Estimated by a model fitted to DFT

compound; space group; case; method; remark; result
4H-SiC; P63mc; Ga on C's site next to Sc on C's site; surrogate HSE06; shallow levels aren't counted; transition level above valence band (+2/+1) 0.53 eV
zircon-type hafnium orthosilicate; -; Se-Mo pair (Se_O–Mo_Si); ML-HSE06; shallow levels aren't counted; transition level above valence band (-1/-2) 6.34 eV
cubic yttrium(III) oxide; -; N-Hf pair (N_i–Hf_Y); ML-estimated HSE06; shallow levels aren't counted; transition level above valence band (-1/-2) 4.12 eV
ZB gallium(III) arsenide; -; Re-Cu pair (Re_Ga–Cu_Ga); ML-HSE06; shallow levels aren't counted; transition level above valence band (0/-1) 0.72 eV
wurtzite aluminium nitride; -; Cr-Sc pair (Cr_i–Sc_Al); estimated HSE06; shallow levels aren't counted; transition level above valence band (+1/0) 3.68 eV
hafnium zirconate; Pc; Mn-Y pair (Mn_i–Y_Hf), atomically ordered alloy; ML-estimated HSE06; shallow levels aren't counted; transition level above valence band (-1/-2) 4.66 eV
β-trisilicon tetranitride; -; Y-O pair (Y_Si–O_N); ML-HSE06; shallow levels aren't counted; transition level above valence band (+1/0) 0.18 eV
monoclinic ZrO2; P21/c; Li on Zr's site next to P on Zr's site; ML-HSE06; shallow levels aren't counted; transition level above valence band (+1/0) 0.94 eV
sapphire (aluminium oxide); -; Zn-Ca pair (Zn_Al–Ca_Al); ML-estimated HSE06; shallow levels aren't counted; transition level above valence band (+1/0) 0.67 eV
zinc-blende GaSb; F-43m; interstitial Cr next to interstitial Cr; surrogate HSE06; shallow levels aren't counted; transition level above valence band (+1/0) 0.39 eV
beta-Ga2O3; C2/m; interstitial O next to interstitial vanadium (V, which isn't a vacancy); ML-HSE06; shallow levels aren't counted; transition level above valence band (+3/+1) 1.71 eV
diamond-cubic germanium; Fd-3m; Li-O pair (Li_i–O_Ge); ML-estimated HSE06; shallow levels aren't counted; transition level above valence band (0/-1) 0.45 eV
fluorite cerium(IV) oxide; -; Zn-In pair (Zn_Ce–In_Ce); estimated HSE06; shallow levels aren't counted; transition level above valence band (0/-1) 0.93 eV
zinc-blende SiGe; -; vacancy-Be pair (Vac_Si–Be_Ge), atomically ordered alloy; ML-HSE06; shallow levels aren't counted; transition level above valence band (0/-1) 0.32 eV
2H-tungsten disulphide; -; Fe-Zn pair (Fe_i–Zn_W); surrogate HSE06; shallow levels aren't counted; transition level above valence band (0/-1) 0.37 eV
wurtzite gallium(III) nitride; P63mc; Si-Re pair (Si_Ga–Re_Ga); ML-estimated HSE06; shallow levels aren't counted; transition level above valence band (+1/0) 2.56 eV
cubic indium sesquioxide; -; C-Ta pair (C_i–Ta_In); ML-estimated HSE06; shallow levels aren't counted; transition level above valence band (+4/+2) 1.54 eV
rutile SnO2; P42/mnm; La on Sn's site next to Sr on Sn's site; ML-estimated HSE06; shallow levels aren't counted; transition level above valence band (0/-1) 1.1 eV
monoclinic hafnium dioxide; -; F-C pair (F_i–C_i); ML-predicted HSE06; shallow levels aren't counted; transition level above valence band (+3/+1) 2.93 eV
rutile titania; P42/mnm; Ga-Be pair (Ga_Ti–Be_Ti); ML-estimated HSE06; shallow levels aren't counted; transition level above valence band (0/-1) 0.49 eV
α-quartz silicon dioxide; P3221; Sr-Ga pair (Sr_Si–Ga_Si); estimated HSE06; shallow levels aren't counted; transition level above valence band (0/-1) 2.25 eV
h-boron nitride; P63/mmc; Sc-Ga pair (Sc_B–Ga_N); ML-predicted HSE06; shallow levels aren't counted; transition level above valence band (-1/-2) 4.58 eV
rutile germanium oxide; -; In-Be pair (In_Ge–Be_Ge); surrogate HSE06; shallow levels aren't counted; transition level above valence band (0/-1) 0.8 eV
wurtzite zinc(II) oxide; P63mc; Zr-Ta pair (Zr_Zn–Ta_Zn); ML-HSE06; shallow levels aren't counted; transition level above valence band (+3/+2) 2.12 eV
tetragonal SrTiO3; I4/mcm; Li on Ti's site next to interstitial F; estimated HSE06; shallow levels aren't counted; transition level above valence band (-2/-4) 1.37 eV
rhombohedral lanthanum aluminum oxide; -; Ni-Hf pair (Ni_i–Hf_La); ML-predicted HSE06; shallow levels aren't counted; transition level above valence band (+2/+1) 3.3 eV
CuAu-I ordered InGaAs2; -; vacancy-N pair (Vac_In–N_As), atomically ordered alloy; ML-predicted HSE06; shallow levels aren't counted; transition level above valence band (-1/-2) 0.38 eV
hexagonal lanthanum(III) oxide; P-3m1; Sr-Li pair (Sr_La–Li_La); ML-estimated HSE06; shallow levels aren't counted; transition level above valence band (0/-1) 0.86 eV
sinoite (disilicon dinitride oxide); -; Ni-F pair (Ni_i–F_O); surrogate HSE06; shallow levels aren't counted; transition level above valence band (-1/-3) 6.58 eV